Neural-network predictions (not simulated directly)

orthorhombic Ca2Mg2ZnCoO6 (Imm2) by ML-DD-RSH-CAM with spin-orbit coupling → predicted band gap 5.08 eV
triclinic CoSb2Te5 (P1), (01-1)-oriented surface by ML-r²SCAN+rVV10 → work function 4.79 eV
tetragonal Nb6FeSe2 (I4mm) by ML-DFT-r2SCAN → phonon-limited resistivity at 300 K 84 μΩ cm
orthorhombic SiBi3Sb2HS10 (P2_12_12) by ML-r²SCAN+rVV10 → hole mass 1.73 m_e
La0.5Bi0.5ScO3/YInO3 on CaZrO3(001) by an ML model of a dielectric-dependent hybrid+SOC (remark: this method failed a lab check) → electron barrier from the first layer into the second 0.45 eV
Ba2SiO4 (Pnma), interstitial H, in the growth that favours it most by ML-r²SCAN with HSE06 band edges (remark: further charges may be stable) → formation energy with Fermi level in mid gap 1.26 eV
Y2In (Pnma), Y migration by the vacancy mechanism, path: the easiest by ML-r²SCAN on a learned potential's paths → migration barrier 0.61 eV
amorphous Ge0.11Sb0.53Te0.36 by ML-r²SCAN with HSE06's shift (remark: a learned potential made the glass; this method failed a lab check) → predicted Tauc gap 0.32 eV
orthorhombic Cu3PSe2S2 (Pmn2_1), Ca_{Cu} by an ML model of the study of a defect (r²SCAN, against HSE06's band edges) (remark: further charges may be stable) → defect's formation energy in mid-gap, under the growth that favours it 2.00 eV
6H-SiC(000-1) covered by Zr3Cu4Si2 by ML-r²SCAN with HSE06 band edges (remark: this method failed a lab check) → electron barrier 0.65 eV
trigonal KLiThBr6 (P-31c) by ML-r²SCAN+rVV10 → hole mass 10.1 m_e
cubic ScPdPtCu (F-43m) by ML-DFT-r2SCAN → bulk modulus 161 GPa
InP(100) covered by AuIn2 by ML-r²SCAN with HSE06 band edges (remark: this method failed a lab check) → electron barrier 0.46 eV
HgSnTeO6 (P-31c) by ML-DFT-r2SCAN → mean electron mass 0.216 m_e
orthorhombic K2CdTe2 (Ibam), Li_{Cd} by ML-r²SCAN+rVV10 with HSE06 band edges (remark: further charges may be stable) → transition level above valence band (0/-1) 0.61 eV
interface of Al0.5Ga0.5N with In0.0625Al0.9375N on a (10−10) GaN substrate by ML-HSE06+SOC (remark: this method failed a lab check) → electron barrier from the first layer into the second 0.31 eV
interface of La0.5Y0.5LuO3 with SrHf0.25Ti0.75O3 on a (001) KTaO3 substrate by an ML model of a dielectric-dependent hybrid+SOC (remark: this method failed a lab check) → electron barrier from the first layer into the second -3.22 eV
tetragonal Ta4MoNi (P4/mmm), (001)-oriented surface by ML-DFT-r2SCAN → work function 4.47 eV
interface of In0.1875Ga0.8125As0.25Sb0.75 with In0.125Al0.0625Ga0.8125As0.5Sb0.5 on a (001) GaAs substrate by ML-HSE06+SOC (remark: this method failed a lab check) → hole barrier from the first layer into the second 0.33 eV
Ta in Pd at 750 K by ML-DFT-r2SCAN → free energy of segregation to grain boundaries -0.04 eV
AgMg(110)/Sr-ended SrVO3(001) interface by ML-r²SCAN+rVV10 (remark: this method failed a lab check) → work of separation 0.88 J/m²
orthorhombic YAg3Al3 (Pmmn) by ML-DFT-r2SCAN → bulk modulus 95 GPa
Ba3SbMo2As7Pt4 (Cmcm) by ML-DFT-r2SCAN → shear modulus 35.7 GPa
monolayer BiOBr on VTe2 by ML-r²SCAN+rVV10 → unrelaxed work of separation 0.23 J/m²